Estimates only: a machine-learned model predicted what each named method would give, and no value below is a calculation or measurement. Some random noise has been added.

Method: ML-HSE06; property: neutral-state binding energy; structure: substitutional Sn on the Hf site adjacent to a single Fe atom replacing Hf in polar orthorhombic HfO2; value: 0.4 eV.
The ML-HSE06 prediction for the stepwise interstitial binding energy of an interstitial Zn atom attached to the vacancy-dopant cluster Ge3V in Si (remark: all defects neutral) is about 5.1 eV.
Entry for an extra F atom between lattice sites at the amorphous Sc0.9Al0.1O1.5/Si(001) interface (remark: an idealized interface; a learned potential made the glass): ML-r2SCAN bulk-to-interface transfer energy (dopant energy at the best interface site minus that in the semiconductor) = -2.45 eV.
ML-r2SCAN | an interstitial Mo atom at the interface of Si(001) with an overlayer of CuAl (remark: an idealized interface) | energy of segregation (dopant at the optimal interface site minus dopant in the semiconductor) | -2.2 eV
Our ML-r2SCAN estimate of the solute segregation energy (energy with the dopant at its preferred interface site less that with it in the semiconductor) for one Bi atom in place of a host Si atom in the interfacial region of Pt/Si(110) (remark: an idealized interface) is -1.8 eV.
Using ML-HSE06, we find that the defect binding energy (pair and separate parts all uncharged, positive means bound) for substitutional Co on the Al site as a nearest neighbour of a vacancy left by a missing O atom in α-Al2O3 is about 1.39 eV.
Estimated relaxed work of separation (cost per unit area of detaching the film, with the impurity on the more favourable face) for TiSi-ended Mn5Si3-type Ti5Si3(0001) coated with TiAl(101), with 3.1 atoms/nm² of Cl at the boundary (remark: this method has passed no lab check, and failed one on pairs that react) (ML-r2SCAN+rVV10): 1.2 J/m².
Within the ML-r2SCAN approximation, the interface segregation energy (lowest-energy interface site minus semiconductor bulk site) for Lu5Si3 on Ge(001) with interstitial Nb at the interface (remark: an idealized interface) takes the value -2.5 eV.
Our ML-HSE06 estimate of the trapping energy (energy released when the neutral cluster binds one more neutral interstitial) for the vacancy-centred Al3V cluster in Si after capturing an extra Zr atom between lattice sites is about 1.82 eV.
Property: pair binding energy (energy of the isolated neutral defects minus that of the neutral pair); system: a pair of adjacent defects in SiGe, ordered as zinc blende (the real alloy is random) comprising an extra Hf atom between lattice sites and the Ta_Ge substitutional defect; ML-HSE06 value: 1.5 eV.
The ML-r2SCAN result for the separation energy per unit area (after relaxation, impurity kept on the side that minimizes the energy) of Pb(111) deposited over O at an areal density of 3.9 nm^-2 on Hf-ended HfB2(0001) (aluminium diboride structure) (remark: not checked against measurements) is 1.1 J/m².
The value we adopt for the ML-HSE06 pairwise binding energy of the nearest-neighbour pair of a vacancy left by a missing Sn atom and Cr on the Sn sublattice in SnO (P4/nmm) (remark: all defects neutral) is 1.25 eV.
Q: What is the ML-HSE06 complex binding energy (sum of the two neutral formation energies minus that of the neutral pair) for Mn on the Si sublattice paired with Ta at a site normally held by Ge at nearest-neighbour distance in SiGe, ordered as zinc blende (the real alloy is random)? A: about 2.5 eV.
Method: ML-HSE06; property: defect-pair binding energy (all species neutral, positive for attraction); structure: a defect pair in SrTiO3 (I4/mcm) with interstitial Ti next to the Br-on-O substitution; value: about 0.0 eV.
Estimated binding energy (neutral pair relative to its separate neutral parts, positive if bound) for a defect pair in germanium with Br substituting for Ge next to Ga on the Ge sublattice (ML-HSE06): 1.6 eV.
The entry for a single W interstitial at the plane of contact between Hf5Ge3 and Si(111) (remark: an idealized interface) records the ML-r2SCAN minimum segregation energy (interface minus semiconductor interior, at the most favourable site) as -2.96 eV.
Estimated separation energy per unit area (after relaxation, impurity kept on the side that minimizes the energy) for CuAu(101) in contact with Cu2O(111) (cuprite structure) across an interface containing an amount of F equivalent to 2/3 ML (remark: this method failed a lab check: a work of adhesion's change between two substrates) (ML-r2SCAN+rVV10): 1.3 J/m².
